Estimated by a model fitted to DFT

formula; symmetry; case; functional; remark; result
tetragonal zirconium(IV) oxide; -; V_{Zr}-mediated Hf_{Zr} diffusion, 4- charge state; surrogate r2SCAN meta-GGA; -; migration barrier 3.25 eV
monoclinic hafnium(IV) oxide; -; Mn_{Hf}-Nb_{Hf} complex; ML-estimated HSE06 hybrid DFT; -; binding energy for Mn_{Hf}⁻² + Nb_{Hf}⁰ → (Mn_{Hf}-Nb_{Hf})⁻² (energy cost of separating the pair) 0.21 eV
α-aluminum(III) oxide; -; C_{O}-Ta_{Al} complex; estimated HSE06 hybrid DFT; -; binding energy for Fermi level at the conduction band minimum (energy cost of separating the pair) -0.32 eV
diamond cubic Si; Fd-3m; vacancy of Si next to interstitial Na; surrogate HSE06 hybrid DFT; shallow levels aren't counted; transition level ε(0/+1) measured from the VBM 0.23 eV
4H-carborundum; P6₃mc, no. 186; Zr_{C}-V_{C} complex; ML-HSE06 hybrid DFT; shallow levels aren't counted; transition level ε(+1/+2) measured from the VBM 1.3 eV
beta-gallium sesquioxide; -; Hf_{Ga}-Nb_{Ga} complex; ML-estimated HSE06 hybrid DFT; -; binding energy for neutral defects (energy cost of separating the pair) 0.14 eV